Surrogate-model predictions

[estimated r2SCAN+rVV10] cubic indium arsenide (100) on top of tetragonal silver gallium selenide (101): work of separation = 0.83 J/m²
[estimated r2SCAN+rVV10] hexagonal tantalum diboride (101̄2) on top of orthorhombic scandium monosilicide (010): work of separation = 2.64 J/m²
[estimated r2SCAN+rVV10] cubic calcium(111) on top of L12 ScRh₃(110): work of separation = 3 J/m²
[estimated r2SCAN+rVV10] Im-3m Mo(100) on Fm-3m LiF(100) (remark: this method failed a lab check: work of separation): work of separation = 0.65 J/m²
[estimated r2SCAN+rVV10] Pm-3m YPd3(100) on R-3m RbLuSe2(0001) (remark: this method failed a lab check: work of separation): work of separation = 0.48 J/m²
[estimated r2SCAN+rVV10] cubic zirconium nitride (100) on top of cubic TmMg(110): work of separation = 2.11 J/m²
[estimated r2SCAN+rVV10] Zr(0001) on HfGeO4(001) (scheelite structure) (remark: this method failed a lab check: a work of adhesion's change between two substrates): work of separation = 3.86 J/m²
[estimated r2SCAN+rVV10] trigonal Sb₂Te(0001) on top of bcc tungsten(111): work of separation = 2.96 J/m²